These calculated values have been blurred a little, so none is exact

hexagonal La2O3, Hf_La-H_i pair by approximate HSE06 (remark: a level of Hf_La–H_i(-1) may be missing) => transition level above valence band (0/-1) 4.99 eV